Estimated by a model fitted to DFT

Calculations on the first-neighbour pair formed by a single Sr atom replacing Hf and one K atom in an interstitial position in monoclinic HfO2 with ML-predicted HSE06 (remark: shallow levels aren't counted) yield a +1/-1 ionization level above the VBM of 1.06 eV.
Calculations on an interstitial Cr atom and one O atom in an interstitial position on neighbouring sites in 4H-SiC in P63mc with estimated HSE06 (remark: shallow levels aren't counted) yield a transition level for +1/0 relative to the VBM of 2 eV.